Machine-learning estimates, not calculations

[ML-estimated r²SCAN+rVV10] tetragonal NbP(001)/cubic CdSe(110) interface (remark: this method failed a lab check: work of separation): interfacial work of separation = 2.09 J m-2
[ML-estimated r²SCAN+rVV10] hexagonal TiSe(101̄0)/B2 PrCd(100) interface: interfacial work of separation = 1.69 J m-2